Estimated by a model fitted to DFT

Formula, Space group, System, Theory, Result
ZB InP, -, Ti_In-Vac_P complex, ML-predicted HSE, "binding energy Eb (Ti_In× + Vac_P• -> (Ti_In-Vac_P)•, positive if bound) 0.38 eV"
rutile SnO2, P42/mnm, B on Sn's site next to W on Sn's site, surrogate HSE, "binding energy Eb (B_Sn× + W_Sn•• -> (B_Sn-W_Sn)••, positive if bound) 0.58 eV"
2H-WS2, P6_3/mmc, F_S-Se_S complex, ML-predicted HSE, "binding energy Eb (F_S• + Se_S× -> (F_S-Se_S)•, positive if bound) 0.05 eV"
baddeleyite-type HfO2, -, Te_O-Vac_O complex, surrogate HSE, "binding energy Eb (EF at midgap, positive if bound) 1.82 eV"
zinc blende CdTe, F-43m, Be_Cd-H_i complex, estimated HSE, "binding energy Eb (EF at the VBM, positive if bound) 0.37 eV"
BN, F-43m, C on B's site next to In on B's site, ML-predicted HSE, "binding energy Eb (EF at the CBM, positive if bound) 0.93 eV"
monoclinic ZrO2, -, F_O-P_Zr complex, ML-predicted HSE, "binding energy Eb (F_O• + P_Zr′ -> (F_O-P_Zr)×, positive if bound) 0.52 eV"
α-SnO, -, Cu_Sn-La_Sn complex, ML-estimated HSE, "binding energy Eb (Cu_Sn′ + La_Sn• -> (Cu_Sn-La_Sn)×, positive if bound) 0.5 eV"
cubic Y2O3, -, P_O-Vac_Y complex, ML-HSE, "binding energy Eb (neutral defects, positive if bound) 6.68 eV"
zinc blende SiC, -, Ga_C-Sc_Si complex, ML-HSE, "binding energy Eb (Ga_C× + Sc_Si′ -> (Ga_C-Sc_Si)′, positive if bound) 0.37 eV"
cubic GaAs, -, Hf_Ga-Sn_Ga complex, ML-predicted HSE, "binding energy Eb (Hf_Ga• + Sn_Ga• + 2 e⁻ -> (Hf_Ga-Sn_Ga)×, positive if bound) -0.26 eV"
rhombohedral LaAlO3, -, Ta_La-Vac_La complex, ML-estimated HSE, "binding energy Eb (Ta_La•• + Vac_La′ -> (Ta_La-Vac_La)•, positive if bound) 0.81 eV"